crystal & space group & functional & result \\
\hline
BaCu$_{2}$S$_{2}$ (100) (Pnma) grown on MgV$_{2}$O$_{6}$ (201) (C2/m) & - & ML-r2SCAN+rVV10 & shortest distance across 2.09 Å \\
Pd14ZnBi & R-3m & ML-r²SCAN & Poisson ratio 0.396 \\
orthorhombic CuGaY$_{3}$ & Cmcm, no. 63 & ML-r²SCAN & universal anisotropy index 0.30 \\
tetragonal F$_{7}$Na$_{2}$Ni$_{2}$Rb & I4/mmm, no. 139 & ML-r2SCAN+U shifted to the HSE06 gap & efficiency of an ideal solar cell 0.5 μm thick by direct absorption 0.0 % \\